Output of a DFT surrogate for materials that may not exist:

ML-r2SCAN predicts that tetragonal Sn₄Au₃IrBa₂ (space group P4̄m2, No. 115) has a predicted band gap of 0.00 eV.